| formula | symmetry | case | functional | remark | result |
|---|---|---|---|---|---|
| lead titanium oxide (Pb₃TiO₅) | P2₁ | interstitial Li | an ML model of the study of a defect (r2SCAN, against HSE06's band edges) | further charges may be stable | energy of formation of the defect with the Fermi energy at the gap centre, in the growth limit that favours it 0.5 eV |
| Mg₂Sr₂As₂Se | R3̄m | vacant Se site, at the allowed chemical potentials that minimize its formation energy | ML-r2SCAN with HSE06 band edges | further charges may be stable | formation energy with the Fermi level at midgap 0.6 eV |
| bismuth tin oxide (Bi₁₂SnO₂₀) | I23 | Bi-site Nb | an ML model of the study of a defect (r2SCAN, against HSE06's band edges) | further charges may be stable | energy of formation of the defect with the Fermi energy at the gap centre, in the growth limit that favours it 1.5 eV |
| bismuth tin oxide (Bi₂SnO₄) | I4/mmm | vacant Bi site, at the allowed chemical potentials that minimize its formation energy | ML-r2SCAN with HSE06 band edges | further charges may be stable | formation energy with the Fermi level at midgap 0.8 eV |
| MgCdO2 | Cm | Li on Cd's site, in the growth that favours it most | ML-r2SCAN with HSE06 band edges | further charges may be stable | formation energy with the Fermi level at midgap 1.2 eV |
| C₃₂H₃₄N₄O₂ | P1̄ | interstitial Ru, at the allowed chemical potentials that minimize its formation energy | ML-r2SCAN with HSE06 band edges | further charges may be stable | formation energy with the Fermi level at midgap 4.0 eV |
| bismuth samarium iridium sulfide (BiSmIr₂S₆) | P2₁/m | vacant Sm site, at the allowed chemical potentials that minimize its formation energy | ML-r2SCAN with HSE06 band edges | further charges may be stable | formation energy with the Fermi level at midgap 1.1 eV |
| fluor-topaz (Al₂SiO₄F₂) | - | Si antisite on the Al site, at the allowed chemical potentials that minimize its formation energy | ML-r2SCAN with HSE06 band edges | further charges may be stable | formation energy with the Fermi level at midgap 0.8 eV |